All values below are estimates from a machine-learned model of what the named method would give, not calculations or measurements. Some random noise has been added.

Here the impurity-modified work of separation for Fe(110) bonded to BaO-ended cubic perovskite-type BaTiO3(001) with 8.4 atoms/nm² of Cl in between (remark: not checked against measurements) is given by ML-estimated r2SCAN as 0.1 J/m².
With exchange and correlation described by ML-estimated r2SCAN+rVV10, the relaxed work of separation for Cu(111) on Nb-ended NbB2(0001) (aluminium diboride structure) with H at an areal density of 12.0 nm^-2 where the two meet (remark: this method has passed no lab check, and failed one on pairs that react) is 2.6 J/m².
The entry for C substituting for Ge directly beside one Bi atom in place of a host Ge atom in Ge records the ML-estimated HSE06 pair binding strength (energy by which the neutral pair lies below its separate neutral constituents) as 0.34 eV.
The ML-estimated HSE06 number for the defect-pair binding energy (all species neutral, positive for attraction) of a complex of Bi at a site normally held by Mg and the Ni_i defect at nearest-neighbour separation in rock-salt MgO is about 2.0 eV.
At the ML-estimated HSE06 level, the neutral-state binding energy for a pair of adjacent defects in GaP comprising interstitial Ni and Si at a site normally held by P is 1.6 eV.
The ML-estimated r2SCAN result for the impurity-modified work of separation of PbWO4(101) (scheelite structure) covered first with 3.7e14 atoms/cm² of Al and then with Cr(110) (remark: not checked against measurements) is 1.9 J/m².
As for a single Pt interstitial at the buried interface of Re2P (relaxed from COD 9009204)-covered Si(001) (remark: an idealized interface), the energy of segregation (dopant at the optimal interface site minus dopant in the semiconductor) with ML-estimated r2SCAN comes out at -2.9 eV.
The short answer is that the ML-estimated r2SCAN work of adhesion (energy per area to part the interface into relaxed surfaces, leaving the impurity where the energy is lower) for the TiN(001)/LaAlO3(11-20) (rhombohedral perovskite structure) interface after the addition of 7.4e14 Cl atoms per square centimetre (remark: not checked against measurements) is 0.6 J/m².
The entry for the nearest-neighbour configuration of interstitial Ag and Te occupying one O site in rutile GeO2 records the ML-estimated HSE06 neutral-pair binding energy (positive when the pair is more stable than its separate neutral parts) as about -0.2 eV.
In the case of Co at an interstitial site located at the Si(111)/Zn boundary (remark: an idealized interface), the segregation energy (final minus initial energy as the dopant leaves the semiconductor interior for the best interface site) from ML-estimated r2SCAN is -1.2 eV.
For the vacancy-centred PV cluster in silicon after capturing B at an interstitial site, the interstitial detachment energy (cost of moving the added interstitial far from the cluster, all species neutral) at the ML-estimated HSE06 level of theory is 6.9 eV.
Entry for Cu at an interstitial site in the interfacial region of Ta3Sn/Si(110) (remark: an idealized interface): ML-estimated r2SCAN interfacial segregation energy (energy at the preferred interface site, taking the semiconductor interior as zero) = -2.4 eV.
[ML-estimated r2SCAN] The dopant segregation energy (positive if the dopant prefers the semiconductor interior to every interface site) for the BaSi/Si(001) heterointerface hosting one Ta atom in an interstitial position (remark: an idealized interface) is -1.64 eV.
We consider an interstitial S atom at the junction of Ca5Ge3 and SiGe(110) (remark: an idealized interface), for which the ML-estimated r2SCAN interface segregation energy is -3.5 eV.
The short answer is that the ML-estimated r2SCAN relaxed film-substrate work of separation for an overlayer of Tl(0001) on BaWO4(001) (scheelite structure) with an amount of C equivalent to 1.08 ML at the buried interface (remark: not checked against measurements) is about 0.1 J/m2.
Turning to Au at an interstitial site at the interface that Si(110) forms with Cr3Si (A15) (remark: an idealized interface), the ML-estimated r2SCAN dopant segregation energy amounts to -2.4 eV.
